Machine-learning estimates, not calculations

1. film of Pm-3m Ti3AlC (100) on Pm-3m TbZn (100): ML-estimated r2SCAN+rVV10 work per unit area to separate the interface into two free surfaces 3.06 J m-2
2. film of I4/mmm TiAl3 (101) on Pm-3m PrCd (100): ML-estimated r2SCAN+rVV10 work per unit area to separate the interface into two free surfaces 2.6 J m-2
3. Fm-3m Rb2Se(110) on R-3m CaCN2(11-20): ML-estimated r2SCAN+rVV10 work per unit area to separate the interface into two free surfaces 0.72 J m-2
4. Fd-3m ZrW2(111) on C2/m MgV2O6(001): ML-estimated r2SCAN+rVV10 (remark: this method failed a lab check: work of separation) work per unit area to separate the interface into two free surfaces 3.46 J m-2
5. film of I4/mmm TiAl3 (001) on P-6m2 NbN (10-11): ML-estimated r2SCAN+rVV10 work per unit area to separate the interface into two free surfaces 3.99 J m-2
6. Pm-3m PrMg(110) on Pnma MoO3(100): ML-estimated r2SCAN+rVV10 (remark: this method failed a lab check: work of separation) work per unit area to separate the interface into two free surfaces 4.08 J m-2
7. film of I4/mmm NbGa3 (101) on P6_3/mmc Sr (0001): ML-estimated r2SCAN+rVV10 work per unit area to separate the interface into two free surfaces 2 J m-2
8. film of Im-3m Ra (110) on Pm-3n Cr3Si (110): ML-estimated r2SCAN+rVV10 work per unit area to separate the interface into two free surfaces 1.85 J m-2
9. film of I4/m Ti5Te4 (100) on P6_3/mmc Ti3Al (0001): ML-estimated r2SCAN+rVV10 work per unit area to separate the interface into two free surfaces 1.54 J m-2
10. P21/c LaVO4(010) on P-3m1 CaMg2N2(10-11): ML-estimated r2SCAN+rVV10 work per unit area to separate the interface into two free surfaces 1.03 J m-2
11. film of P4/mmm SrNb4O6 (001) on Pm-3m ThRh3 (110): ML-estimated r2SCAN+rVV10 work per unit area to separate the interface into two free surfaces 2.19 J m-2
12. film of Fm-3m VN (100) on P4_2/mnm TaO2 (110): ML-estimated r2SCAN+rVV10 work per unit area to separate the interface into two free surfaces 1.3 J m-2
13. film of P-6m2 ZrTe (10-11) on I4/mcm TiSb2 (110): ML-estimated r2SCAN+rVV10 work per unit area to separate the interface into two free surfaces 1.91 J m-2
14. film of R-3m PtCoO2 (0001) on P6_3/mmc AgCoO2 (0001): ML-estimated r2SCAN+rVV10 (remark: this method failed a lab check: work of separation) work per unit area to separate the interface into two free surfaces 3.11 J m-2
15. C2/m Nb2Se(001) on Pnnm FeSe2(010): ML-estimated r2SCAN+rVV10 (remark: this method failed a lab check: work of separation) work per unit area to separate the interface into two free surfaces 0.82 J m-2
16. film of P2_1/m ZrTe3 (10-1) on P6_3/mcm Zr5Al3C (10-10): ML-estimated r2SCAN+rVV10 work per unit area to separate the interface into two free surfaces 1.79 J m-2
17. film of P-42_1m BaS3 (100) on Fm-3m KBr (100): ML-estimated r2SCAN+rVV10 work per unit area to separate the interface into two free surfaces 0.23 J m-2
18. film of C2/m Nb6C5 (11-1) on 4H SiC (10-10): ML-estimated r2SCAN+rVV10 (remark: this method failed a lab check: work of separation) work per unit area to separate the interface into two free surfaces 3.57 J m-2
19. R-3m PtCoO2(01-12) on Fm-3m YH2(111): ML-estimated r2SCAN+rVV10 work per unit area to separate the interface into two free surfaces 2.91 J m-2
20. film of F-43m BAs (110) on P-3m1 CaCd2As2 (0001): ML-estimated r2SCAN+rVV10 work per unit area to separate the interface into two free surfaces 0.46 J m-2
21. P63/mmc PdTe(10-10) on Pnma Sr3SiO(100): ML-estimated r2SCAN+rVV10 (remark: this method failed a lab check: work of separation) work per unit area to separate the interface into two free surfaces 1.41 J m-2
22. film of P6_3/mmc Ru (0001) on P6/mmm SrPd5 (11-21): ML-estimated r2SCAN+rVV10 work per unit area to separate the interface into two free surfaces 3.53 J m-2
23. film of Cmcm ZrGe2 (010) on R-3m SmSI (0001): ML-estimated r2SCAN+rVV10 (remark: this method failed a lab check: work of separation) work per unit area to separate the interface into two free surfaces 0.71 J m-2
24. Cmcm CaTi2O4(001) on P63mc Ru7B3(10-10): ML-estimated r2SCAN+rVV10 work per unit area to separate the interface into two free surfaces 2.89 J m-2
25. N-terminated antiperovskite-type Ti3AlN (001)/Y (0001) interface: ML-estimated r2SCAN+rVV10 (remark: this method has passed no lab check, and failed one on pairs that react) reversible work per unit area to separate the interface into two free surfaces 2.51 J m-2
26. film of Fd-3m ZrMo2 (100) on P4/nmm AcOCl (001): ML-estimated r2SCAN+rVV10 (remark: this method failed a lab check: work of separation) work per unit area to separate the interface into two free surfaces 0.81 J m-2
27. film of P2_13 FeSi (110) on Fm-3m BaF2 (110): ML-estimated r2SCAN+rVV10 work per unit area to separate the interface into two free surfaces 0.67 J m-2
28. film of I4/mcm CuAl2 (110) on R-3m CaGa2As2 (10-14): ML-estimated r2SCAN+rVV10 (remark: this method failed a lab check: work of separation) work per unit area to separate the interface into two free surfaces 1.35 J m-2
29. film of I4/mcm Fe2B (001) on Pm-3n Mo3Ge (100): ML-estimated r2SCAN+rVV10 work per unit area to separate the interface into two free surfaces 4.73 J m-2
30. film of Im-3m Mo (110) on P-3m1 PtTe2 (0001): ML-estimated r2SCAN+rVV10 work per unit area to separate the interface into two free surfaces 2.2 J m-2
31. film of P6/mmm ScB2 (10-11) on Pm-3m FeNi3 (110): ML-estimated r2SCAN+rVV10 work per unit area to separate the interface into two free surfaces 3.54 J m-2
32. Pmmn Cu3Al(100) on Im-3m Nb(100): ML-estimated r2SCAN+rVV10 work per unit area to separate the interface into two free surfaces 3.44 J m-2